Estimates for ideal, clean interfaces

surrogate r2SCAN+rVV10 gives rhombohedral Bi(0001)/hexagonal Tc(0001) a work of separation of 1.45 J/m².